1. cubic Ba5La6InAsO18 (Fm-3m), at 300 K: ML-DFT (r2SCAN) median free path ℓ of the phonons that carry heat 14 nm
2. monoclinic AgAlP2Se6 (C2), at 300 K: ML-DFT (r2SCAN) median free path ℓ of the phonons that carry heat 15 nm
3. rhombohedral Zn2Ge3CrO8 (R-3m), at 300 K: ML-r2SCAN+U median free path ℓ of the phonons that carry heat 142 nm
4. tetragonal LiBO2 (P4_12_12), at 300 K: ML-DFT (r2SCAN) median free path ℓ of the phonons that carry heat 74 nm